ML-r²SCAN+U shifted to the HSE06 gap predicts that Mg1 Mn4 O8 Pb3 [Pmn2_1, #31] has a direct optical absorption coefficient α at λ = 589 nm of 1.1 per μm.